Estimated by a model fitted to DFT

| Crystal | Theory | Remark | W$_{sep}$ [J/m²] |
|---|---|---|---|
| Bi$_{3}$Se$_{4}$ (0001)/ThGe (100) | ML-predicted r2SCAN+rVV10 | - | 1.1 |
| NbIr$_{3}$ (100)/titanium diboride (10-12) | ML-predicted r2SCAN+rVV10 | - | 5.3 |
| triiron aluminide (110)/dysprosium dihydride (110) | ML-predicted r2SCAN+rVV10 | - | 2.1 |
| interface between Cu$_{3}$Au (111) and cobalt disilicide (110) | ML-predicted r2SCAN+rVV10 | this method has passed no lab check, and failed one on pairs that react | 2.9 |